Machine-learning estimates, not calculations

Compound  Symmetry  Case  Functional  Result
α-CaF2  -  interstitial Ca adjacent to substitutional B on the Ca site  ML-predicted HSE06  binding energy (positive if they attract) (between neutral defects) 4.59 eV
monoclinic HfO2  P21/c  Al on Hf's site next to interstitial vanadium (V, which isn't a vacancy)  surrogate DFT-HSE06  binding energy of the complex for neutral pair from neutral constituents (positive = bound) 4.22 eV